Machine-learning estimates for materials that may not exist (not simulated directly):

Q: What does ML-r2SCAN+U give for MgAl4V3B4O16 (#6)?
A: The bulk modulus B is 194 GPa.

Task: estimate the ML-HSE result for Zn2GaRh3S8 (R-3m).
Answer: estimated electronic band gap 1.9 eV